Surrogate-model predictions for possibly hypothetical materials (not calculations).

We ran ML-r2SCAN+rVV10 with HSE06 band edges on ErSb (100) (Fm3̄m) deposited on TaON (111̄) (P2₁/c) (remark: this method failed a lab check; 4f levels left out) and found that its electron barrier is 0.29 eV.